Values estimated by a neural network for known or invented materials (not simulated directly)

Calculations on interstitial Mg in Bi7Ta3O18 in P1 with an ML model of the study of a defect (r2SCAN, against HSE06's band edges) (remark: further charges may be stable) yield a defect's formation energy in mid-gap, under the growth that favours it of 1.19 eV.
Calculations on the BaTiO₃/BaₓSr₁₋ₓHfO₃ (x = 0.5) heterojunction, strained to KTaO₃ (001) with an ML model of a dielectric-dependent hybrid + SOC (remark: this method failed a lab check) yield a hole barrier from the first layer into the second of 0.73 eV.
With ML-GW (G₀W₀@HSE06), we obtain for HfZrAg₄S₃O₃ in P6₃ a predicted band gap of 2.46 eV.
With ML-r2SCAN+rVV10, we obtain for C12H12Te4 in P21/c a bulk modulus of 11.8 GPa.
Calculations on VZn₂Bi₁₂O₂₁ in I4₁32 with ML-r2SCAN meta-GGA yield a mean linear thermal expansion at 300 K of 12.5 ppm/K.
With ML-r2SCAN meta-GGA, we obtain for ZrO₂ covered by crystalline Zr₃VC₄ (remark: a learned potential made the glass) a unrelaxed work of separation of 2.08 J/m².
With ML-r2SCAN+rVV10, we obtain for the (31-1) surface of KTcO in C2/m a surface energy of 0.48 J/m².
Calculations on Y6PrGe2 in Immm with ML-r2SCAN meta-GGA yield a plasma frequency of 1.30 eV.
With ML-r2SCAN+rVV10, we obtain for bilayer Au2S (remark: this method failed a lab check) a work of separation of 0.357 J/m².
Calculations on PdSi₃As₄(102) in I4̄2m (from the bulk band edges) with ML-HSE06 hybrid DFT yield an ionization potential of 5.12 eV.
Calculations on F4̄3m ZnS(110) with an I4/mcm Nb₅Si₃(110) overlayer with ML-r2SCAN+rVV10 with HSE06 band edges (remark: this method failed a lab check) yield an electron barrier of 1.21 eV.
Calculations on the (C_O + O_C) defect complex in C₁₄H₁₂CdO₇ in Ima2 (charge: 0) with ML-r2SCAN meta-GGA yield an energy to exchange two nearby atoms of 3.19 eV.
With ML-HSE06 hybrid DFT, we obtain for Cu₂SrGeS₄(110) in I4̄2m (from the bulk band edges) an ionization potential of 4.98 eV.
With ML-r2SCAN with HSE06 band edges, we obtain for interstitial Ag in K₂Ag₄Be₂O₅ in P4₂/mnm (at the chemical potential limit most favorable to the defect) (remark: further charges may be stable) a formation energy with Fermi level in mid gap of 1.54 eV.
With ML-r2SCAN with hybrid band edges, we obtain for GaN covered by Si₂Ta₂O₉ (remark: a learned potential made the glass; this method failed a lab check) an electron barrier of 1.89 eV.
With ML-r2SCAN+rVV10, we obtain for amorphous Lu60Fe26W14 oxide (remark: a learned potential made the glass) a formation energy of -3.10 eV/atom.
With ML-r2SCAN meta-GGA, we obtain for the (110) surface of Si2PdO6 in P42/mnm an ionization potential of 7.64 eV.
Calculations on SrCa₂LaAg₄ in R3̄m with ML-r2SCAN meta-GGA yield a plasma frequency of 4.03 eV.
Calculations on Ru(112̄0)/arsenene monolayer with ML-r2SCAN+rVV10 yield a unrelaxed work of separation of 4.71 J/m².
Calculations on Al(111) on SrHfO3(001) (orthorhombic perovskite structure) with ML-r2SCAN+rVV10 with HSE06 band edges yield an electron barrier of 1.36 eV.
With ML-r2SCAN+rVV10, we obtain for Cu(111)/PdSe₂ monolayer a unrelaxed work of separation of 1.87 J/m².
With ML-r2SCAN+U, with HSE06's ε∞, we obtain for Gd7Ge8O26 in P1 a static permittivity of 14.4.
With ML-r2SCAN meta-GGA, we obtain for GaTi₇O₁₂(100) in Pca2₁ a surface energy of 0.94 J/m².
Calculations on the InₓGa₁₋ₓP (x = 0.3125)/In₀.₄₃₇₅Al₀.₅₆₂₅As₀.₂₅P₀.₇₅ heterojunction, strained to GaAs (110) with ML-HSE06 + SOC (remark: this method failed a lab check) yield an electron barrier from the first layer into the second of -0.09 eV.